Surrogate-model predictions

bixbyite Sc2O3, Ca on Sc's site next to Ca on Sc's site; surrogate HSE06 (remark: shallow levels aren't counted); +1/0 transition level relative to the CBM (downward) 5.18 eV